Compound; Symmetry; Case; Functional; Remark; Transition level above valence band (0/-1) [eV]
K3Ga2As3; No. 11; Mg_Ga; ML-HSE; further charges may be stable; 0.15
SrSnTeO6; No. 149; N_O; ML-HSE; further charges may be stable; 3.04